Rough figures, taken from calculations and perturbed at random.

If approximate HSE06 is used for N substituting for Se next to O substituting for Se in 2H-WSe₂, the resulting binding energy (positive if they attract) (between neutral defects) is -0.09 eV.
Approximate HSE06 puts the binding energy (positive if they attract) (between neutral defects) for C on N's site next to Ge on Al's site in wurtzite AlN (P63mc) at 5.03 eV.
For reference, the approximate r²SCAN+rVV10 with HSE06 band edges valence offset (film less substrate) for AlSb(110) on a ZnGeP₂(110) substrate is 0.72 eV.
[approximate HSE06] The partition energy (inside Ge less inside Si) for substitutional Sn on Ge or Si sites at the Ge/Si(110) interface (impurity sheet density 1.59×10¹⁴ cm⁻²) is -0.1 eV.
We report the approximate r2SCAN migration barrier (along [1 0 0]) for P migration by the vacancy mechanism in TiSi2 (Fddd, C54, on Si's site, paired with a vacancy of Si) as about 0.7 eV.
This section concerns P for Si in plane 3 (site 1, with 1 Ge and 3 Si as neighbours) at a contact of amorphous Ti0.50(Si,Ge)0.50 on Si0.5Ge0.5, wide sample 10, whose shift of the electron barrier in approximate HSE06 (Ansatz, unrelaxed) is -0.33 eV.
We consider Al on a lattice site next to Ge on a lattice site in cubic diamond (C), for which the approximate r2SCAN transition level above valence band (0/-1) is 3.1 eV.
Q: What is the approximate r2SCAN binding energy (positive if they attract) (Si_N(-1) + H_i(+1) → Si_N–H_i(0)) for a Si antisite on the N site next to H in an interstitial position in beta-Si₃N₄? A: 2.32 eV.
Here the electron barrier for LaAlO₃(10−10) with an Al₃Sc(111) overlayer is given by approximate r²SCAN+rVV10 with HSE06 band edges as 0.9 eV.
This section concerns the O-doped Mo Σ17(410) grain boundary (spacious substitutional site), whose segregation energy per defect in approximate r2SCAN is about -0.1 eV.
The table lists the approximate r²SCAN with HSE06 band edges electron barrier for ZrCr₂ on an InAlP₂(110) substrate (remark: this method failed its lab check) as 1.2 eV.
The energy relative to the main interface site (in place of Al, in the interior of Al0.25Ga0.75As) for Sc substituting for Al or Ga at the Al₀.₂₅Ga₀.₇₅As/GaAs(001) interface (impurity sheet density 1.56×10¹⁴ cm⁻²), according to approximate r2SCAN, is 0.0 eV.
The table lists the approximate r2SCAN energy relative to the main interface site (in place of In, in the interior of In0.5Ga0.5As) for B in place of Ga or In at the interface of In0.5Ga0.5As on InP(001) (1.43×10¹⁴ per cm²) as 0.2 eV.
In the case of a vacancy of Zn next to interstitial H in wurtzite ZnO (P63mc), the transition level above valence band (+1/0) from approximate PBE0 is 0.3 eV.
For F interstitial migration in hexagonal La₂O₃ (1- charge state), the migration barrier (within the (0 0 1) plane) expected from approximate HSE06 is about 0.85 eV.
